Estimates, from a fitted model

For each compound: ML-estimated refractive index; ML-estimated band-gap energy [eV]
HO5Y3, 1.93 5.37
BrN, 1.95 3.26
Sr3Y2MoO9, 2.07 2.83
Cu3F10Rb4, 1.53 3.14
H8Li2MgMo2O12, 1.66 4.43
Bi4Co3O12Pr, 2.64 1.60
FeI7Pb2 (No. 2), 2.56 2.12
Ag2Ca2O12S3, 1.63 5.06
Ca2K2O12Se3, 1.58 4.80
Cl10Gd2K2Ni2S, 1.81 2.78
Ni0.99Ba0.01H2O2, 1.76 3.47
Cs2Fe2Na6O16W3, 1.83 2.46
CaF7KMg2, 1.39 10.85
DyAs0.9Sb0.1S4, 2.47 2.24
K3O12P3Tl2, 1.68 3.25
SrNd2CoSe5, 2.99 0.99
Ba5Bi2O8, 2.11 3.00
Ca3O12Rh2Si3, 1.97 2.83
BaMgO6Si2, 1.67 6.88
BiO6SbSr2, 2.17 2.81
H4K2MnS4, 1.81 3.27
H2K2MgO9S2, 1.53 7.74
NaLa(SiO3)2, 1.68 6.94
Na2GeCl6 (Fm-3m), 1.64 3.99
C2O5 (No. 194), 1.52 6.72
KAg0.2Cu0.8Cl3 (P21/c), 1.75 1.67
CdSe0.32S0.68, 2.39 2.14
O6PbSr4, 1.99 2.59
B2La2O8Si, 1.82 7.02
ClNd3S8Si2, 2.42 3.01
BiHMo2O8, 2.26 2.91
Cd3MoS10Zn4, 2.39 2.50